Surrogate-model predictions

Calculations on Ba on Ga's site next to W on Ga's site in wurtzite GaN (P63mc) with surrogate HSE yield an E_bind (positive means attraction) for (Ba_Ga–W_Ga)[+1] from Ba_Ga[-1] + W_Ga[+2] of 1.17 eV.
With ML-HSE, we obtain for Br on O's site next to Zr on Hf's site in monoclinic HfO2 (P21/c) an E_bind (positive means attraction) for (Br_O–Zr_Hf)[+3] from Br_O[+3] + Zr_Hf[0] of 0.06 eV.